compound  space group  case  method  remark  result
AgBe2HfSe4  No. 111  -  ML-DFT (r2SCAN)  -  formation enthalpy -0.76 eV per atom
BiAuO2  No. 19  bismuth–gold anti-site defect pair, charge: 0  ML-r2SCAN+U  -  total energy change on exchanging the positions of two nearby atoms 1.44 eV
Sn(100) grown on IrAs3(110)  -  -  ML-r2SCAN+rVV10  this method failed a lab check  ideal work of separation 1.61 J/m²
junction between La0.5Y0.5Al0.25Sc0.75O3 and KTaO3 on Sr0.5Pb0.5SnO3(001)  -  -  an ML model of a dielectric-dependent hybrid + SOC  this method failed a lab check  CBO (KTaO3 relative to La0.5Y0.5Al0.25Sc0.75O3) -2.54 eV
Na3Li3US6  P21  -  ML-DFT (r2SCAN)  -  m_e* 19.5 m_e
Mo(110) on WSi-ended W5Si3(110) (W5Si3 structure)  -  -  ML-r2SCAN+rVV10  this method failed a lab check  ideal work of separation 5.05 J/m²
Pt(111) grown on RbLuS2(0001)  -  -  ML-r2SCAN+rVV10  this method failed a lab check  ideal work of separation 0.60 J/m²
WFeRhAl  No. 119  -  ML-DFT (r2SCAN)  -  formation enthalpy -0.27 eV per atom
Mg5TbPd6  No. 71  -  ML-DFT (r2SCAN)  -  formation enthalpy -0.73 eV per atom
Y4Al4O11  No. 6  substitutional nitrogen impurity at the oxygen site (N_O)  ML-hybrid DFT (HSE06)  further charges may be stable  transition level ε(1+/0) measured from the VBM 0.01 eV
NaI(100) grown on CuNbO3(110)  -  -  ML-r2SCAN+rVV10  this method failed a lab check  ideal work of separation 0.45 J/m²
KB3WO8  No. 164  -  ML-DFT (r2SCAN)  -  high-frequency relative permittivity 3.06